* C12H10O4As2 (space group P-1): ML-r2SCAN+rVV10 shifted to the HSE06 gap birefringence at long wavelengths 0.22
* Zn₃Ba₂Ge (space group R3̄m): ML-r2SCAN meta-GGA least unscreened plasma energy over polarisations 3.3 eV
* CeCaO₃ (space group Pnma): ML-r2SCAN+U density 5.1 g/cm³
* Ga₅CoY (space group P4₃32): ML-r2SCAN meta-GGA lowest plasmon 15 eV
* Rh₅Sr₃Si₂ (space group P4/mbm): ML-r2SCAN meta-GGA resistivity times mean free path along best axis 14 ×10⁻¹⁶ Ω m²
* MnZnSi (space group Pc): ML-r2SCAN meta-GGA zero point energy 39 meV/atom
* Sn₂Y (space group P3₁12): ML-r2SCAN meta-GGA elastic constant (C13) 42 GPa
* GaNaSe₂ (space group I4̄2d): ML-r2SCAN meta-GGA highest longitudinal phonon frequency at gamma 280 cm-1
* TcTi₂Sn₄HfSe₁₆ (space group C2/m): ML-r2SCAN+rVV10 density 5.9 g/cm³
* Na5Sc2F12 (space group C2/m): ML-r2SCAN meta-GGA gap slope with pressure 1 meV/GPa
* MnTaSb (space group Pnma): ML-r2SCAN meta-GGA vibrational free energy (1000 K) -420 meV/atom
* Ni2Sn3 (space group I41/amd): ML-r2SCAN meta-GGA lowest plasmon 15 eV
* Zn₃Sb₄O₆F₆ (space group R3): ML-r2SCAN+U and HSE06 electronic polarisability 29 Å³ per formula unit
* SrFeCo(PO4)2 (space group Pm): ML-r2SCAN+U highest phonon frequency 1163 cm-1
* Ti2TaFe (space group P4mm): ML-r2SCAN meta-GGA unscreened plasma energy of free electrons 4.2 eV
* Ta₄Ti₂Ca₂N₉ (space group C2/m): ML-r2SCAN meta-GGA cohesive energy 6.7 eV/atom
* CuN₁₀ (space group P1̄), O substitutional on N (O_N), in the growth that favours it most: ML-r2SCAN+rVV10 with HSE06 band edges (remark: further charges may be stable) formation energy with Fermi level at valence band top (charge 0) 0.9 eV
* BaNaAsO₄ (space group Pnma): ML-r2SCAN meta-GGA highest longitudinal phonon frequency at gamma 871 cm-1
* InSb₃ (space group R3̄m): ML-r2SCAN+rVV10 resistivity times mean free path along worst axis 26 ×10⁻¹⁶ Ω m²
* PtCu₂W (space group Amm2): ML-r2SCAN meta-GGA permittivity at 633 nm (ε1) 4
* Pd₅In₆La₄O₁₀ (space group Pm): ML-r2SCAN meta-GGA resistivity times mean free path along worst axis 388 ×10⁻¹⁶ Ω m²
* W₂Ta₃Pt₂ (space group C2/m): ML-r2SCAN meta-GGA interband ε2 (1.25 eV) 42
* Ti₁₀TlSi₆Au₇ (space group P3̄m1): ML-r2SCAN meta-GGA transverse sound speed 2.2 km/s
* W₂₃NiN₄₈ (space group C2): ML-r2SCANh, of the electrons alone, at long wavelengths refractive index 2.6